Neural-network predictions for real and hypothetical materials (not simulated directly):

With ML-r²SCAN+rVV10, we obtain for Y3SnSe2 (Immm) a shear modulus of 46 GPa.
Calculations on Au1 C2 Zr2 (I4/mmm, No. 139) with ML-DFT-r2SCAN yield a shear modulus of 101 GPa.
With ML-DFT-r2SCAN, we obtain for Hf4 N1 Rh2 (Fd-3m, No. 227) a shear modulus of 77 GPa.
Calculations on Tb4 Te3 Tl1 (P2/c, No. 13) with ML-r²SCAN+rVV10 yield a shear modulus of 34 GPa.
Calculations on Au1 Sn1 V6 (Pm-3, No. 200) with ML-r²SCAN+rVV10 yield a shear modulus of 77 GPa.
Calculations on Br3H4 (P63/mmc) with ML-DFT-r2SCAN yield a shear modulus of 3.7 GPa.
Calculations on B4 C2 La1 Th1 (R-3m, No. 166) with ML-DFT-r2SCAN yield a shear modulus of 118 GPa.
With ML-DFT-PBEsol, we obtain for Cu3 Hf2 Ni3 Si1 (P-62m, No. 189) a shear modulus of 69 GPa.
With ML-r²SCAN+rVV10, we obtain for Cs3 Nb1 S2 Te2 (P-1, No. 2) a shear modulus of 5 GPa.
With ML-DFT-r2SCAN, we obtain for Al17 La2 (P4/nmm, No. 129) a shear modulus of 31 GPa.
With ML-DFT-r2SCAN, we obtain for Ge1 Pt1 Y1 (Imm2, No. 44) a shear modulus of 59 GPa.
Calculations on Be1 Hg1 Te2 (I-42d, No. 122) with ML-r²SCAN+rVV10 yield a shear modulus of 25 GPa.
With ML-DFT-r2SCAN, we obtain for Ag6 Ba12 In1 (Im-3, No. 204) a shear modulus of 7 GPa.
Calculations on Ba5 Cl1 O12 P3 (C2/c, No. 15) with ML-DFT-r2SCAN yield a shear modulus of 30 GPa.
With ML-DFT-r2SCAN, we obtain for Pd5 Ti3 (P4/mmm, No. 123) a shear modulus of 50 GPa.
With ML-DFT-r2SCAN, we obtain for As3 Cr2 Ge1 (P-3m1, No. 164) a shear modulus of 56 GPa.